| Formula | Symmetry | System | Functional | Remark | Result |
|---|---|---|---|---|---|
| BeGe2B2O8 | I41/acd | - | ML-r²SCAN | - | me* 0.52 m0 |
| Cmcm YGe3(001) on P42/nmc ZrO2(100), fit 2 | - | - | ML-r2SCAN+rVV10 | this method failed a lab check | work of separation (WoS) 1.21 J/m^2 |
| Ba3Zr3Al2Zn5 | C2 | - | ML-r²SCAN | - | E_form -0.22 eV/atom |
| monoclinic NbAs₂(101̄) on tetragonal Sr₄P₂O(110) | - | - | ML-r2SCAN+rVV10 with HSE06 band edges | this method failed a lab check | φBn 1.57 eV |
| junction between β-AlGa₀.₇₅In₀.₂₅O₃ and β-Al₁.₂₅In₀.₂₅Ga₀.₅O₃ grown on β-Al₁.₂₅Ga₀.₇₅O₃(001) | - | - | an ML model of a dielectric-dependent hybrid + SOC | this method failed a lab check | VBM of β-AlIn₀.₂₅Ga₀.₇₅O₃ relative to β-Al₁.₂₅In₀.₂₅Ga₀.₅O₃ 0.08 eV |
| non-crystalline Si₀.₄₇Mg₀.₄₅La₀.₀₈O₁.₃₁N₀.₁₃ | - | - | ML-r²SCAN | a learned potential made the glass | form. energy -2.82 eV/atom |
| rhodium bismuth arsenide (RhBiAs) | P2₁3 | - | ML-PBEsol + SOC | - | bulk resistivity at room temperature 57 μΩ cm |
| zirconium titanium indium carbide (ZrTi₄In₂C₃) | R3̄m | - | ML-r²SCAN | - | incompressibility 147 GPa |
| intermetallic Cs₆PdSn₂ | R3̄m | (0001) slab | ML-r²SCAN | - | surface energy σ 0.12 J/m^2 |
| intermetallic La₂Mg₃MoRh₆ | R3m | - | ML-r²SCAN | - | E_form -0.49 eV/atom |
| barium radium tantalum oxide (Ba₄Ra₃Ta₆O₂₄) | Cmcm | - | ML-r²SCAN | - | directionally averaged lattice thermal conductivity κl at 300 K for a monoisotopic composition (Peierls–Boltzmann equation, r2SCAN) 1.94 W/(m·K) |
| Li3V2CrSe2S4 | C2/m | - | ML-r2SCAN, from the Fermi surface | - | mean intraband plasma frequency 0.59 eV |
| CsV₂O₄(IO₃)₃ | Cm | - | ML-r²SCAN | - | E_form -1.25 eV/atom |
| junction between SrGeO₃ and PbTiO₃ grown on SrZrO₃(001) | - | - | an ML model of a dielectric-dependent hybrid + SOC | this method failed a lab check | VBM of SrGeO₃ relative to PbTiO₃ -0.74 eV |
| cesium potassium aluminum phosphide (Cs₂KAlP₂) | Ibam | Al_P defect, in the growth regime where the defect forms most readily | ML-r2SCAN+rVV10 with HSE06 band edges | further charges may be stable | formation energy ΔEf with the Fermi level at the center of the bandgap 1.94 eV |
| SrCuSF | P4/nmm | - | ML-r²SCAN | - | electronic dielectric permittivity εel (r2SCAN meta-GGA) 4.88 |
| non-crystalline SiO₂-MgO (molar ratio 83:17) | - | - | ML-HSE06 | a learned potential made the glass | predicted E_gap (incl. tail states) 5.73 eV |
| junction between β-Ga₁.₇₅In₀.₂₅O₃ and β-Al₁.₂₅In₀.₂₅Ga₀.₅O₃ grown on β-AlGaO₃(001) | - | - | an ML model of a dielectric-dependent hybrid + SOC | this method failed a lab check | VBM of β-In₀.₂₅Ga₁.₇₅O₃ relative to β-Al₁.₂₅In₀.₂₅Ga₀.₅O₃ 0.25 eV |
| bilayer ZrThTe4 | - | - | ML-r2SCAN+rVV10 | this method failed a lab check | reversible work of separation per unit interface area 0.283 J/m^2 |
| non-crystalline Ge₃₉Se₂₂Te₂₀Ga₁₉ | - | - | ML-r²SCAN | a learned potential made the glass | total dielectric constant (electronic + ionic) 19.9 |
| Ir | P63/mmc | dilute As solute | ML-r²SCAN | - | solution energy referenced to the solute's elemental chemical potential 1.45 eV |
| non-crystalline Ga₂O₃–SnO₂–ZnO (37.9 mol% Ga₂O₃, 31.7 mol% SnO₂, 30.3 mol% ZnO) | - | - | ML-r²SCAN | a learned potential made the glass | total dielectric constant (electronic + ionic) 12.8 |
| CaMg6In4 | P-6m2 | - | ML-r²SCAN | - | incompressibility 42.6 GPa |
| vanadium tungsten oxide (V₂WO₈) | Pmmn | (101) slab | ML-r²SCAN | - | ionization energy 8.46 eV |
| Ge₅Te₂S₈ | I4̄ | Te_Ge + Ge_Te antisite pair, charge: 0 | ML-r2SCAN+rVV10 | - | energy required to interchange two atoms on nearby lattice sites 2.73 eV |
| Dion–Jacobson RbNdTa₂O₇ | P4/mmm | - | ML-r²SCAN | without LO-TO splitting | maximum zone-center phonon frequency (no LO-TO splitting) 940 cm-1 |
| fcc Ac(100)/cubic GaSb(111)A interface | - | - | ML-r2SCAN+rVV10 | this method failed a lab check | work of separation (WoS) 2.01 J/m^2 |
| Ba₂Hf₃Mn₃InIr₉ | C2/m | - | ML-r2SCAN, from the Fermi surface | - | mean intraband plasma frequency 2.24 eV |
| Hf₂Si/diamond(111) | - | - | ML-r2SCAN with HSE06 band edges | this method failed a lab check | φBn 4.12 eV |
| intermetallic Fe₄Pt₅Zn | P4/mmm | - | ML-r²SCAN | - | unscreened plasma frequency 6.21 eV |
| Co2Hf2C3 | C2/m | Co and Hf on each other's sites, charge: 0 | ML-r²SCAN | - | energy required to interchange two atoms on nearby lattice sites 3.41 eV |
| BL CoPS₃ | - | - | ML-r2SCAN+rVV10 | this method failed a lab check | reversible work of separation per unit interface area 0.294 J/m^2 |